Surrogate-model predictions

- zinc-blende GaSb, vacant Ga site in the first coordination shell of the Cd-on-Ga substitution: ML-HSE06 binding energy for Cd_Ga(-1) + v_Ga(-1) + 2 h⁺ → Cd_Ga–v_Ga(0) 0.37 eV
- β-Ga2O3 in C2/m, Al at a Ga site next to P in place of one O atom: ML-estimated HSE06 binding energy for all-neutral constituents -0.23 eV
- polar orthorhombic HfO2, W-on-Hf substitution next to one S atom in place of a host O atom: ML-estimated HSE06 binding energy of the -3 complex 1.28 eV
- 3C-SiC in F-43m, one S atom in place of a host C atom in the first coordination shell of interstitial Cr: ML-estimated HSE06 binding energy evaluated at the valence band's top -2.19 eV
- ZB GaAs, Be_i-Mn_i complex: estimated HSE06 binding energy (positive if they attract) (Be_i(+2) + Mn_i(+1) → Be_i–Mn_i(+3)) -0.26 eV
- beta-Si3N4 in P63/m, Li_i interstitial beside interstitial H: ML-estimated HSE06 pair binding energy for a Fermi level at the conduction band's bottom -0.01 eV
- wurtzite BeO, Se_O-Sr_Be complex: estimated HSE06 pair binding energy for a Fermi level at mid-gap 0.52 eV
- germanium, Te_Ge substitutional defect directly beside a single Li interstitial: estimated HSE06 pair binding energy for a Fermi level at the valence band's top -0.56 eV
- SiGe, ordered as zinc blende (the real alloy is random), C_Si-C_i complex: surrogate HSE06 binding energy of the complex formed via C_Si(0) + C_i(0) → C_Si–C_i(0) 1.35 eV
- tetragonal SrTiO3, complex of the W-on-Ti substitution and interstitial Be at nearest-neighbour separation: estimated HSE06 binding energy, neutral complex from neutral partners 0.07 eV
- zinc-blende CdTe, As occupying one Cd site next to interstitial Li: estimated HSE06 fixed-charge binding energy (q = 0) 0.64 eV
- zinc-blende BAs, Mg on B's site next to Sn on B's site: ML-estimated HSE06 binding energy (positive if they attract) (between neutral defects) 2.11 eV
- hexagonal La2O3, Hf occupying one La site paired with the W_La substitutional defect at nearest-neighbour distance: ML-HSE06 stabilization energy of the pair in Hf_La(+1) + W_La(+2) → Hf_La–W_La(+3) 0.2 eV
- zinc-blende ZnS, extra O atom between lattice sites adjacent to an extra Fe atom between lattice sites: surrogate HSE06 binding energy (positive if they attract) (Fermi level at the valence band's top) 0.41 eV
- sinoite (Si2N2O), F_O-In_Si complex: surrogate HSE06 binding energy of the complex formed via F_O(+1) + In_Si(-1) → F_O–In_Si(0) 1.74 eV
- rutile GeO2, hafnium substituting for germanium paired with a tungsten atom occupying a germanium site: ML-predicted HSE06 binding energy (positive if they attract) (Fermi level at the conduction band's bottom) 0.25 eV
- InGaZnO4 in P2/m, As on Ga's site next to Zr on Zn's site, an ordered alloy: ML-predicted HSE06 binding energy for As_Ga(0) + Zr_Zn(+2) → As_Ga–Zr_Zn(+2) 0.3 eV
- zincite (ZnO), interstitial Fe paired with Nb substituting for Zn at nearest-neighbour distance: ML-predicted HSE06 binding energy of the pair in charge state +5 -2.2 eV
- monoclinic ZrO2, Mg_Zr-Cu_i complex: ML-HSE06 binding energy (positive if they attract) (Mg_Zr(-2) + Cu_i(+2) → Mg_Zr–Cu_i(0)) 1.67 eV
- cubic diamond (C), nearest-neighbour configuration of Cl occupying one C site and a single C interstitial: ML-estimated HSE06 binding energy (positive if they attract) (Cl_C(0) + C_i(-1) → Cl_C–C_i(-1)) 6.47 eV
- Hf0.5Zr0.5O2 in hafnia's polar orthorhombic form, with Hf and Zr in alternate (001) planes, N occupying one O site immediately neighbouring Mn occupying one Zr site: ML-HSE06 binding energy evaluated at the host's own trapped hole's level 0.41 eV
- zinc-blende InP, Cd_In-Nb_In pair: ML-predicted HSE06 energy gain upon Cd_In(-1) + Nb_In(+2) → Cd_In–Nb_In(+1) 0.62 eV
- rutile TiO2, Sr occupying one Ti site paired with one Sr atom in place of a host Ti atom at nearest-neighbour distance: estimated HSE06 binding energy for all-neutral constituents 0.75 eV
- cubic Sc2O3, Cu_Sc substitution next to a scandium vacancy: ML-predicted HSE06 binding energy for E_F pinned at mid-gap -0.14 eV
- θ-Al2O3 in C2/m, 1NN complex of one Cl atom in place of a host O atom with one Zn atom in place of a host Al atom: estimated HSE06 energy released by the reaction Cl_O(+1) + Zn_Al(-1) → Cl_O–Zn_Al(0) 1.21 eV
- bixbyite In2O3, F interstitial with one Lu atom in place of a host In atom as its nearest neighbour: estimated HSE06 association energy for Lu_In(0) + F_i(+1) → Lu_In–F_i(+1) 0.37 eV
- silicon, Ba on Si's site next to interstitial N: ML-estimated HSE06 binding energy (positive if they attract) (Fermi level at mid-gap) 1.69 eV
- zinc-blende ZnTe, Sn at a site normally held by Zn with one Na atom in an interstitial position as its nearest neighbour: surrogate HSE06 binding energy (positive if they attract) (between neutral defects) 0.24 eV
- cubic BN, C on N's site next to Cl on N's site: ML-estimated HSE06 neutral-state association energy 4.95 eV
- ZrSiO4 in I41/amd, Ag occupying one Zr site and Na occupying one Zr site side by side: surrogate HSE06 binding energy (positive if they attract) (Ag_Zr(-1) + Na_Zr(-1) → Ag_Zr–Na_Zr(-2)) 0.5 eV
- wurtzite GaN in P63mc, Cd_Ga-Se_N complex: ML-HSE06 defect-pair binding energy for Cd_Ga(0) + Se_N(+1) → Cd_Ga–Se_N(+1) 0.24 eV
- α-SnO, Al atom occupying a Sn site next to a Na atom at an interstitial site: ML-predicted HSE06 Fermi-level-dependent binding energy at the conduction band's bottom 0.41 eV